# ML estimates (not calculations)

Calculations on a K0.5Na0.5NbO3/YAl0.25In0.75O3 heterostructure, coherently strained to (001)-oriented Ba0.5Pb0.5TiO3 with an ML model of a dielectric-dependent hybrid with spin–orbit coupling (remark: this method failed a lab check) yield a conduction-band offset (YAl0.25In0.75O3 minus K0.5Na0.5NbO3) of 2.29 eV.

Calculations on the SiS2(010)/AlAs(110) heterojunction with ML-r2SCAN+rVV10 with HSE06 band edges yield a valence-band offset (SiS2 minus AlAs) of -1.37 eV.